Bear in mind that Cmcm Ti0.59Nb0.41O0.0018 has an ML-estimated Young's modulus E of 119 GPa.